Estimates, from a fitted model

For each compound: ML-estimated Young's modulus [GPa]; ML-estimated rigidity modulus [gigapascals]; ML-estimated thermal conductivity λ [W m⁻¹ K⁻¹]
N4SiZr4: 310 123 15.8
Sm2Hf2O7 (samarium hafnium oxide): 240 94 1.96
P6/mmm B2Hf0.6Ti0.4: 561 256 100
Lu2Se4O11: 53 20.9 1.88
Co1.92Mn0.08B (cobalt manganese boride): 280 109 18.9
C14H22CuP0.3N3.7: 17 6.7 3.46
P2_1/c CdO11P4: 71 28.8 2.21
NbO4P: 110 44.3 3.63
intermetallic Ta2.27Mn0.73: 230 87 19.7
intermetallic NbGa2: 200 79 15.7
InHf5Sb2 (indium hafnium antimonide) (I4/mcm): 150 56 6.1
Ti0.9In0.1: 130 49.2 5.7
Re0.8O0.2: 390 152 25.8
Pmmn AuK3Si4: 34 13.5 1.57
Ag5Si4: 90 34.2 25.6
H12KN4S: 22 8.8 1.57
B0.1C0.9: 710 314 243
intermetallic InNiW: 190 73 9.8
Hf0.46Nb0.54B2 (hafnium niobium boride): 552 234 96
intermetallic La4Pd4Pb: 58 20.3 6.7
VNiAg4: 120 42.9 22.4
P4_2/mnm Cr2O8SbTa: 290 115 7.3
NaFeP (sodium iron phosphide): 90 37.4 8.0
BaCu3Ti4O12 (barium copper titanium oxide): 240 95 2.91